Learned estimates of DFT results for known or invented materials (not simulated directly)

titanium disilicide (010) (C49 structure)/scandium(0001) interface by ML-r²SCAN+rVV10 (remark: this method failed a lab check) => interfacial cleavage energy 3.57 J m-2
Re(0001) on LaOBr(001) (matlockite structure) by ML-r²SCAN+rVV10 (remark: this method failed a lab check) => interfacial cleavage energy 0.52 J m-2
CuPd(110) on Ta2C(01−11) (anti-CdI2 structure) by ML-r²SCAN+rVV10 (remark: this method failed a lab check) => interfacial cleavage energy 3.81 J m-2
thorium dioxide (111) (fluorite structure)/indium(101) interface by ML-r²SCAN+rVV10 (remark: this method failed a lab check) => interfacial cleavage energy 0.57 J m-2
Re(0001) on KBr(110) (rock salt structure) by ML-r²SCAN+rVV10 (remark: this method failed a lab check) => interfacial cleavage energy 0.55 J m-2
TiAl(101) on Li-ended LiAlO2(101) (γ-LiAlO2 structure) by ML-r²SCAN+rVV10 (remark: this method failed a lab check) => interfacial cleavage energy 1.06 J m-2
tantalum carbide (110) (rock salt structure)/cobalt(0001) interface by ML-r²SCAN+rVV10 (remark: this method failed a lab check) => interfacial cleavage energy 4.48 J m-2
hafnium oxide (100) (polar orthorhombic hafnia structure)/palladium(001) interface by ML-r²SCAN+rVV10 (remark: this method failed a lab check) => interfacial cleavage energy 1.39 J m-2
TiN(001) on Si3N4(0001) (β-silicon nitride structure) by ML-r²SCAN+rVV10 (remark: this method failed a lab check) => interfacial cleavage energy 1.84 J m-2
Ti-terminated pentatitanium trisilicide (0001) (Mn5Si3 structure)/gold(001) interface by ML-r²SCAN+rVV10 (remark: this method failed a lab check) => interfacial cleavage energy 3.50 J m-2
tungsten trioxide (−101) (monoclinic tungsten trioxide structure)/tin(100) interface by ML-r²SCAN+rVV10 (remark: this method failed a lab check) => interfacial cleavage energy 0.49 J m-2
B-terminated zirconium diboride (0001) (aluminium diboride structure)/iridium(001) interface by ML-r²SCAN+rVV10 (remark: this method failed a lab check) => interfacial cleavage energy 5.81 J m-2
dititanium nitride (110) (anti-rutile structure)/cerium(111) interface by ML-r²SCAN+rVV10 (remark: this method failed a lab check) => interfacial cleavage energy 2.91 J m-2
ditungsten carbide (111) (ζ-Fe2N structure)/osmium(0001) interface by ML-r²SCAN+rVV10 (remark: this method failed a lab check) => interfacial cleavage energy 4.34 J m-2
dititanium nitride (111) (anti-rutile structure)/Cu3Au(111) interface by ML-r²SCAN+rVV10 (remark: this method failed a lab check) => interfacial cleavage energy 2.71 J m-2
sodium chloride (110) (rock salt structure)/platinum(001) interface by ML-r²SCAN+rVV10 (remark: this method failed a lab check) => interfacial cleavage energy 0.74 J m-2
Ta-terminated ditantalum boride (001) (CuAl2 structure)/platinum(001) interface by ML-r²SCAN+rVV10 (remark: this method failed a lab check) => interfacial cleavage energy 6.30 J m-2
C-terminated ditungsten carbide (110) (ζ-Fe2N structure)/gold(001) interface by ML-r²SCAN+rVV10 (remark: this method failed a lab check) => interfacial cleavage energy 2.36 J m-2
TiSi-terminated pentatitanium trisilicide (0001) (Mn5Si3 structure)/ruthenium(0001) interface by ML-r²SCAN+rVV10 (remark: this method failed a lab check) => interfacial cleavage energy 4.69 J m-2
zirconium carbide (001) (rock salt structure)/gold(001) interface by ML-r²SCAN+rVV10 (remark: this method failed a lab check) => interfacial cleavage energy 2.20 J m-2
dimolybdenum carbide (110) (ζ-Fe2N structure)/calcium(001) interface by ML-r²SCAN+rVV10 (remark: this method failed a lab check) => interfacial cleavage energy 2.36 J m-2
Pt3Sn(111) on HfC(001) (rock salt structure) by ML-r²SCAN+rVV10 (remark: this method failed a lab check) => interfacial cleavage energy 2.66 J m-2
ruthenium monosilicide (110) (caesium chloride structure)/bismuth(0001) interface by ML-r²SCAN+rVV10 (remark: this method failed a lab check) => interfacial cleavage energy 1.04 J m-2
Cd(0001) on Mo5Si3(101) (W5Si3 structure) by ML-r²SCAN+rVV10 (remark: this method failed a lab check) => interfacial cleavage energy 2.03 J m-2